According to ML-HSE06+SOC, the interface of In0.125Ga0.875As0.8125P0.1875 with InxGa1−xAs (x = 0.9375) on a (001) InP substrate has a predicted band gap E_g of the first layer of 0.72 eV.
According to ML-HSE06+SOC, Al0.75Ga0.25Sb/In0.0625Ga0.9375As0.25Sb0.75 on Al0.8125Ga0.1875Sb(001) has a predicted band gap E_g of the first layer of 1.39 eV.
At the ML-HSE06+SOC level, the interface of AlAs0.125P0.75Sb0.125 with Ge1−xSnx (x = 0.09375) on a (110) GaAs substrate shows a predicted band gap E_g of the first layer of 1.67 eV.
According to ML-HSE06+SOC, the interface of In0.125Al0.875As0.8125P0.1875 with ZnxCd1−xS (x = 0.6875) on a (001) GaAs substrate has a predicted band gap E_g of the first layer of 1.97 eV.